formula & space group & case & theory & remark & result \\
\hline
tetragonal La$_8$Ni$_9$Mo$_3$Pt$_4$ & I4/mmm, No. 139 & - & ML-r2SCAN meta-GGA & - & intraband plasma frequency 2.19 eV \\
Sn-doped W at 900 K & - & - & ML-r2SCAN meta-GGA & - & grain boundary segregation free energy -1.51 eV \\
double-layer Pb$_3$As$_2$Te$_6$ & - & - & ML-r2SCAN+rVV10 & this method failed a lab check & interfacial work of separation 0.349 J/m^2 \\
orthorhombic Zr$_6$Sr$_5$La & Immm, No. 71 & - & ML-r2SCAN meta-GGA & - & formation enthalpy 0.19 eV per atom \\
monoclinic Ge$_{14}$H$_{17}$Cl$_3$CuN$_2$O$_2$ & C2/c, No. 15 & - & ML-r2SCAN+rVV10 & - & formation enthalpy -0.26 eV per atom \\
tetragonal BaGe$_2$Te$_3$Au$_2$Se$_2$ & I-4m2, No. 119 & V$_{Ba}$ & ML-HSE06 hybrid DFT & further charges may be stable & (0/-) thermodynamic transition level above the valence band edge 0.03 eV \\
triclinic RbPr(TeO$_4$)$_2$ & P-1, No. 2 & V$_{Rb}$ & ML-HSE06 hybrid DFT & further charges may be stable; 4f levels left out & (0/-) thermodynamic transition level above the valence band edge 0.88 eV \\
monoclinic Li$_2$CeYTe$_4$ & P2/m, No. 10 & As$_{Li}$ & an ML model of the study of a defect (r2SCAN, against HSE06's band edges) & further charges may be stable & energy of formation of the defect with the Fermi energy at the gap centre, in the growth limit that favours it 1.48 eV \\